# Machine-learning estimates for materials that may not exist (not simulated directly)

Task: estimate the ML-r2SCAN+rVV10 with HSE06 band edges result for AgAlO$_{2}$(11$\bar{2}$0) on tetragonal ZrO$_{2}$(101).
Answer: valence offset (film less substrate) 1.5 eV

Q: What does ML-r2SCAN+rVV10 with HSE06 band edges give for P-43m Cu3TaS4(110) on R3c BiFeO3(11-20)?
A: The valence offset (film less substrate) is 1.3 eV.

Task: estimate the ML-r2SCAN+rVV10 with HSE06 band edges result for LiF(100) on RbO(011), lattice match 2.
Answer: valence offset (film less substrate) -6.7 eV

Q: What does ML-r2SCAN+rVV10 with HSE06 band edges give for R-3 BaSnF6(01-12) on Fd-3m ZnAl2S4(110)?
A: The valence offset (film less substrate) is -4.6 eV.

Task: estimate the ML-r2SCAN+rVV10 with HSE06 band edges result for GaPO$_{4}$(10$\bar{1}$0) on Sr$_{3}$V$_{2}$O$_{8}$(01$\bar{1}$2).
Answer: valence offset (film less substrate) -2.4 eV

Task: estimate the ML-r2SCAN+rVV10 with HSE06 band edges result for KMgF$_{3}$(110) on MgAl$_{2}$Se$_{4}$(0001).
Answer: valence offset (film less substrate) -5.1 eV

Task: estimate the ML-r2SCAN+rVV10 with HSE06 band edges result for HfSiO$_{4}$(100) on AlN(11$\bar{2}$0).
Answer: valence offset (film less substrate) -1.9 eV

Task: estimate the ML-r2SCAN+rVV10 with HSE06 band edges result for P42/nmc ZrO2(001) on C2/m BiSe2(10-1).
Answer: valence offset (film less substrate) -3.1 eV

Task: estimate the ML-r2SCAN+rVV10 with HSE06 band edges result for AgLaOS(001) on TiPtGe(100).
Answer: valence offset (film less substrate) -1.0 eV

Q: What does ML-r2SCAN+rVV10 with HSE06 band edges give for LiI(100) on Cu$_{2}$O(110)?
A: The valence offset (film less substrate) is -1.3 eV.

Q: What does ML-r2SCAN+rVV10 with HSE06 band edges give for ferroelectric orthorhombic HfO$_{2}$(110) on ScNbO$_{4}$(110), lattice match 4?
A: The valence offset (film less substrate) is 0.3 eV.

Q: What does ML-r2SCAN+rVV10 with HSE06 band edges give for RbH(110) on AlGaAs$_{2}$(001) [zincblende (100)]?
A: The valence offset (film less substrate) is -1.7 eV.

Task: estimate the ML-r2SCAN+rVV10 with HSE06 band edges result for BaMoO$_{4}$(001) on Al$_{2}$TiO$_{5}$(011).
Answer: valence offset (film less substrate) -0.8 eV

Q: What does ML-r2SCAN+rVV10 with HSE06 band edges give for BiO$_{2}$(100) on SiC$_{2}$N$_{4}$(100), lattice match 2?
A: The valence offset (film less substrate) is 0.6 eV.

Q: What does ML-r2SCAN+rVV10 with HSE06 band edges give for LaCuOS(001) on Rb$_{2}$Te(111)?
A: The valence offset (film less substrate) is 0.6 eV.

Task: estimate the ML-r2SCAN+rVV10 with HSE06 band edges result for cubic C(111) on rhombohedral Al$_{2}$O$_{3}$(0001).
Answer: valence offset (film less substrate) 0.5 eV

Task: estimate the ML-r2SCAN+rVV10 with HSE06 band edges result for MgF$_{2}$(110) on SrSiO$_{3}$(100), lattice match 3.
Answer: valence offset (film less substrate) -2.9 eV

Task: estimate the ML-r2SCAN+rVV10 with HSE06 band edges result for MgBr$_{2}$(0001) on WO$_{3}$(001).
Answer: valence offset (film less substrate) 0.7 eV

Task: estimate the ML-r2SCAN+rVV10 with HSE06 band edges result for F-43m BP(110) on I-42d CuGaS2(110).
Answer: valence offset (film less substrate) 0.5 eV

Task: estimate the ML-r2SCAN+rVV10 with HSE06 band edges result for BaSe(100) on Ca$_{2}$Si(011).
Answer: valence offset (film less substrate) -2.6 eV

Task: estimate the ML-r2SCAN+rVV10 with HSE06 band edges result for Cmc21 Ca3Ti2O7(100) on P-421m AgYTe2(001).
Answer: valence offset (film less substrate) -2.8 eV

Q: What does ML-r2SCAN+rVV10 with HSE06 band edges give for I-43m Ca4Al6O13(100) on R-3m Bi2Se3(0001)?
A: The valence offset (film less substrate) is -0.9 eV.

Task: estimate the ML-r2SCAN+rVV10 with HSE06 band edges result for CsF(110) on Sr$_{3}$GeO(100).
Answer: valence offset (film less substrate) -6.3 eV

Q: What does ML-r2SCAN+rVV10 with HSE06 band edges give for Li$_{3}$As(0001) on rhombohedral InSe(0001)?
A: The valence offset (film less substrate) is 1.3 eV.